Surrogate-model predictions

estimated r2SCAN run on SiC (P63mc), Ti migration by the interstitial mechanism, 4H, charge +1 finished: migration barrier = 3.04 eV
ML-estimated HSE06 run on HfO2 (Pca21), Ca on Hf's site next to Y on Hf's site finished: E_bind (neutral defects, positive = bound) = 0.61 eV